Rb2Pu2F7 (Cmmm) | ML-r2SCAN+U | Fermi velocity v$_{F}$ (rms): 0.588 ×10⁵ m/s
ScNbO4 (P2/c) | ML-HSE06 | refraction index: 2.14